According to an ML model of the study of adsorption in HSE06+D4 (starting from r2SCAN's structures), the (331) facet of AuCu<sub>4</sub>Er (space group F-43m) has an adsorption energy ΔE_H calculated with HSE06+D4 of -0.73 eV.
According to ML-r2SCAN, KAgHfSeS2 (space group P21/m) has a static k value of 21.0.
According to ML-r2SCAN+rVV10, monolayer phosphorene in contact with Pd (111) has a work of adhesion W<sub>adh</sub> for rigid separation of 2.81 J m⁻².
According to ML-HSE06 + spin-orbit coupling, the Cd<sub>0.75</sub>Zn<sub>0.25</sub>Se/Cd<sub>0.9375</sub>Hg<sub>0.0625</sub>S heterojunction, pseudomorphic on GaP<sub>0.5</sub>Sb<sub>0.5</sub>(001) (remark: this method failed a lab check) has an E<sub>v</sub>(Zn<sub>0.25</sub>Cd<sub>0.75</sub>Se) - E<sub>v</sub>(Hg<sub>0.0625</sub>Cd<sub>0.9375</sub>S) of 0.62 eV.
At the ML-DD-RSH-CAM level, the V<sub>O</sub> defect in C<sub>13</sub>H<sub>21</sub>NO<sub>3</sub> (space group P2<sub>1</sub>) (remark: further charges may be stable) shows a (+/0) charge transition level above the VBM of 2.63 eV.
At the ML-r2SCAN+rVV10 level, the (110) facet of Cr<sub>2</sub>Pt<sub>9</sub>V (space group P4/mmm) shows an electron work function of 4.99 eV.
According to ML-r2SCAN on a learned potential's paths, B migration by the vacancy mechanism in Al2B (space group Cmcm) (path: the easiest) has an E<sub>mig</sub> of 1.72 eV.
According to ML-HSE06, I<sub>4</sub>LiTe (space group Cccm) has a predicted VBM–CBM gap of 0.00 eV.
According to ML-r2SCAN, V8Hg4AlGe3O16 (space group C2/m) has a shear elastic modulus of 41.7 GPa.
At the ML-r2SCAN level, BaMgN<sub>2</sub>Ra (space group P-1) (remark: without LO-TO splitting) shows a highest-frequency Γ mode without LO–TO splitting of 510 1/cm.
At the ML-r2SCAN+rVV10 level, melt-quenched amorphous Si<sub>0.47</sub>Ba<sub>0.22</sub>Zr<sub>0.18</sub>Ca<sub>0.13</sub>O<sub>1.241</sub>N<sub>0.272</sub> (remark: a learned potential made the glass) shows an energy of formation ΔE<sub>f</sub> of -2.90 eV atom⁻¹.
At the ML-HSE06 level, the Sb<sub>Sn</sub> defect in CdCu<sub>2</sub>Se<sub>3</sub>SnTe (space group Cm) (remark: further charges may be stable) shows a (+/0) charge transition level above the VBM of 0.50 eV.
At the ML-r2SCAN level, a dilute As impurity in Ni shows a heat of solution with respect to the pure elemental solute of -0.35 eV.
At the ML-r2SCAN level, As<sub>2</sub>LiMgO<sub>12</sub>Sb<sub>3</sub> (space group Pnma) shows a bulk modulus of 64 GPa.
At the ML-r2SCAN level, melt-quenched amorphous 65.4ZrO<sub>2</sub>·19.5La<sub>2</sub>O<sub>3</sub>·6.3Ta<sub>2</sub>O<sub>5</sub>·8.8HfO<sub>2</sub> (remark: a learned potential made the glass) shows a static relative permittivity of 23.7.
At the ML-r2SCAN+rVV10 with HSE06 band edges level, I-42d CdSnP2(100) on Fddd Ag2SO4(111) shows an E<sub>v</sub>(CdSnP<sub>2</sub>) - E<sub>v</sub>(Ag<sub>2</sub>SO<sub>4</sub>) of 1.28 eV.